A fitted model's guesses (not calculations).

HoB3O6 (R-3), interstitial Al; an ML model of the study of a defect (r2SCAN, against HSE06's band edges) (remark: further charges may be stable); defect formation energy at mid-gap under the most favorable growth conditions 3.33 eV
NiPd5Zn4 (P4/mmm, No. 123); ML-r2SCAN; free-carrier plasma frequency 5.20 eV
CuPd (110) on SrO (110); ML-r2SCAN+rVV10 with HSE06 band edges; n-type SBH 2.20 eV
crystalline Re3Al on amorphous ZrO2 with 4.5 O/nm² between them; ML-r2SCAN (remark: a learned potential made the glass; this method failed a lab check); gate electrode EWF 4.30 eV
ordered Cs2Te0.25Se0.75 (Pm-3m, No. 221); ML-HSE06; estimated band gap 2.61 eV
melt-quenched amorphous Si0.56Sc0.44O1.23N0.37; ML-r2SCAN (remark: a learned potential made the glass); energy of formation -2.76 eV per atom
melt-quenched amorphous SiO2-ZnO-SnO2-WO3 (molar ratio 33:27:24:16); ML-r2SCAN+rVV10 (remark: a learned potential made the glass); density 4.88 g/cm³
amorphous Co48Sc39Si13 oxynitride with 38% N; ML-r2SCAN+rVV10 (remark: a learned potential made the glass); Young's modulus (Y) 126 GPa
SbAsSe4 (P21, No. 4), S_As; ML-HSE06 (remark: further charges may be stable); donor level (0/+) above E_v 0.71 eV
Ba2ZnN2 (110) grown on TaB2 (0001); ML-r2SCAN+rVV10 (remark: this method failed a lab check); ideal work of separation 2.41 J/m2
La3Sm3Fe2Co2Ge6 (P21/m, No. 11); ML-r2SCAN; orientation-averaged linear expansion coefficient α(300 K) 11.6 ppm/K
Y2MnAl4Co2Au4 (Pmn21), (010) surface; ML-r2SCAN; γ_surf 1.41 J/m2
PaNbTl4Te6O24 (P4, No. 75); ML-HSE06; estimated band gap 2.94 eV
InNiGe3 (Pmm2, No. 25), Ge_i diffusion, path: the easiest; ML-r2SCAN on a learned potential's paths; migration energy 0.29 eV
InGaN2 (010) [wurtzite (10-10)] contacted by YH2 (110); ML-r2SCAN+rVV10 with HSE06 band edges (remark: this method failed a lab check); n-type SBH -0.13 eV
interface between PdTe2 and Ge (111); ML-r2SCAN with HSE06 band edges (remark: this method failed a lab check); n-type SBH 0.55 eV
Sc2S3 (Pbcn, No. 60); ML-r2SCAN; effective mass of holes 0.70 m_e
ordered Hf0.4Ti0.6Mg2GeO6 (C2/c, No. 15); ML-r2SCAN; effective mass of holes 6.1 m_e
interface of β-Al1.5Ga0.5O3 with β-Al0.5In0.25Ga1.25O3 on β-Al1.25Ga0.75O3(010); an ML model of a dielectric-dependent hybrid with spin–orbit coupling (remark: this method failed a lab check); valence band lineup (first layer measured from the second layer) -0.30 eV
monolayer GaS/As (0001); ML-r2SCAN+rVV10 with HSE06 band edges (remark: this method failed a lab check); n-type SBH 0.76 eV
Ba3As14 (010) grown on CuInSe2 (101), coincidence cell 2; ML-r2SCAN+rVV10 (remark: this method failed a lab check); ideal work of separation 0.53 J/m2
interface of Si0.34375Ge0.65625 with Si0.1875Ge0.8125 on Si0.75Ge0.25(001); ML-HSE06 with spin–orbit coupling (remark: this method failed a lab check); valence band lineup (first layer measured from the second layer) -0.16 eV
SrIn2P2 (0001)/Y2Si2O7 (010) heterojunction; ML-r2SCAN+rVV10 with HSE06 band edges; valence band lineup (film measured from the substrate) 3.52 eV
Li3Fe10Ni8OsO27 (C2/m, No. 12); ML-r2SCAN+U; bulk elastic modulus 176 GPa